compound & space group & method & transverse acoustic velocity [km/s] \\
\hline
La₂Mg₃Sn₂ & C2/m & ML-r2SCAN & 2.51 \\